{"formula": "Al2O3-HfO2 glass (molar ratio 34.2:65.8)", "xc": "ML-r²SCAN+rVV10", "remark": "a learned potential made the glass", "Young's modulus [GPa]": 156}
{"formula": "Al0.68Y0.23Ca0.09O1.11N0.23 glass", "xc": "ML-r²SCAN+rVV10", "remark": "a learned potential made the glass", "Young's modulus [GPa]": 131}
{"formula": "B85P15 glass", "xc": "ML-r²SCAN", "remark": "a learned potential made the glass; the modulus is about 15% above a fully relaxed glass's", "Young's modulus [GPa]": 203}
{"formula": "ZnO-In2O3-HfO2 glass (molar ratio 49.7:18.3:32)", "xc": "ML-r²SCAN+rVV10", "remark": "a learned potential made the glass", "Young's modulus [GPa]": 110}
{"formula": "amorphous Ni50Ta50", "xc": "ML-r²SCAN", "remark": "a learned potential made the glass; the modulus is about 15% above a fully relaxed glass's", "Young's modulus [GPa]": 148}
{"formula": "ZnO-SnO2-In2O3-CaO glass (molar ratio 40.2:26.8:11.7:21.2)", "xc": "ML-r²SCAN+rVV10", "remark": "a learned potential made the glass", "Young's modulus [GPa]": 102}
{"formula": "Hf0.86Al0.14O1.07N0.57 glass", "xc": "ML-r²SCAN+rVV10", "remark": "a learned potential made the glass", "Young's modulus [GPa]": 165}
{"formula": "Al0.58Sr0.28Si0.14O1.11N0.21 glass", "xc": "ML-r²SCAN+rVV10", "remark": "a learned potential made the glass", "Young's modulus [GPa]": 101}
{"formula": "Hf0.77Zr0.14Si0.09O0.8N0.8 glass", "xc": "ML-r²SCAN+rVV10", "remark": "a learned potential made the glass", "Young's modulus [GPa]": 162}
{"formula": "Ga2O3-HfO2 glass (molar ratio 85.2:14.8)", "xc": "ML-r²SCAN+rVV10", "remark": "a learned potential made the glass", "Young's modulus [GPa]": 121}
{"formula": "amorphous Zr32As14Te43S11", "xc": "ML-r²SCAN+rVV10", "remark": "a learned potential made the glass", "Young's modulus [GPa]": 36.4}
{"formula": "As52Se48 glass", "xc": "ML-r²SCAN+rVV10", "remark": "a learned potential made the glass", "Young's modulus [GPa]": 16.2}
{"formula": "Te32S27Sb23Ge18 glass", "xc": "ML-r²SCAN+rVV10", "remark": "a learned potential made the glass", "Young's modulus [GPa]": 21.2}
{"formula": "Ta2O5-GeO2-ZnO-SiO2 glass (molar ratio 37.9:26.2:24.8:11)", "xc": "ML-r²SCAN+rVV10", "remark": "a learned potential made the glass", "Young's modulus [GPa]": 84}
{"formula": "HfO2-Nb2O5-ZrO2-La2O3 glass (molar ratio 62.4:14.1:20:3.5)", "xc": "ML-r²SCAN+rVV10", "remark": "a learned potential made the glass", "Young's modulus [GPa]": 124}
{"formula": "Zr68N13Ti10Ca9 glass", "xc": "ML-r²SCAN", "remark": "a learned potential made the glass; the modulus is about 15% above a fully relaxed glass's", "Young's modulus [GPa]": 75}
{"formula": "amorphous Mg55Ba29Hf16 oxide", "xc": "ML-r²SCAN+rVV10", "remark": "a learned potential made the glass", "Young's modulus [GPa]": 80}
{"formula": "amorphous Si76Ti21Ni3 oxide", "xc": "ML-r²SCAN+rVV10", "remark": "a learned potential made the glass", "Young's modulus [GPa]": 63}
{"formula": "In2O3-HfO2-SnO2 glass (molar ratio 33.3:54.7:12)", "xc": "ML-r²SCAN+rVV10", "remark": "a learned potential made the glass", "Young's modulus [GPa]": 123}
{"formula": "amorphous Si45Cu37Ba18 oxynitride with 30% N", "xc": "ML-r²SCAN+rVV10", "remark": "a learned potential made the glass", "Young's modulus [GPa]": 75}
{"formula": "amorphous In66Se34", "xc": "ML-r²SCAN+rVV10", "remark": "a learned potential made the glass", "Young's modulus [GPa]": 36.7}
{"formula": "Al2O3-P2O5-La2O3-ZnO glass (molar ratio 72:7.5:7.5:13.1)", "xc": "ML-r²SCAN+rVV10", "remark": "a learned potential made the glass", "Young's modulus [GPa]": 125}
{"formula": "Al2O3-SiO2-TiO2 glass (molar ratio 41.8:34:24.1)", "xc": "ML-r²SCAN+rVV10", "remark": "a learned potential made the glass", "Young's modulus [GPa]": 120}
{"formula": "Se73S16La11 glass", "xc": "ML-r²SCAN+rVV10", "remark": "a learned potential made the glass", "Young's modulus [GPa]": 16.0}
{"formula": "Hf0.89Lu0.08Al0.03O0.78N0.78 glass", "xc": "ML-r²SCAN+rVV10", "remark": "a learned potential made the glass", "Young's modulus [GPa]": 163}
{"formula": "amorphous Ag49Ga9Ge42", "xc": "ML-r²SCAN+rVV10", "remark": "a learned potential made the glass", "Young's modulus [GPa]": 56}
{"formula": "SiO2-BaO-La2O3 glass (molar ratio 54.5:38.5:7)", "xc": "ML-r²SCAN+rVV10", "remark": "a learned potential made the glass", "Young's modulus [GPa]": 57}
{"formula": "glassy Al68Mo32 (density 1.646 g/cm³)", "xc": "ML-r²SCAN+rVV10", "remark": "a learned potential made the glass", "Young's modulus [GPa]": 114}
{"formula": "S80In11Sn9 glass", "xc": "ML-r²SCAN+rVV10", "remark": "a learned potential made the glass", "Young's modulus [GPa]": 21.3}
{"formula": "Al0.55Y0.32B0.13O0.6N0.6 glass", "xc": "ML-r²SCAN+rVV10", "remark": "a learned potential made the glass", "Young's modulus [GPa]": 137}
{"formula": "glassy Nb61Zr39", "xc": "ML-r²SCAN", "remark": "a learned potential made the glass; the modulus is about 15% above a fully relaxed glass's", "Young's modulus [GPa]": 76}
{"formula": "glassy Zr59W23Pd18", "xc": "ML-r²SCAN", "remark": "a learned potential made the glass; the modulus is about 15% above a fully relaxed glass's", "Young's modulus [GPa]": 85}